Predictions of a model fitted to DFT.

compound; symmetry; functional; workfunction [eV]
CuMn2Se4(1 1 0) slab; Fd-3m; ML-r2SCAN meta-GGA; 5.42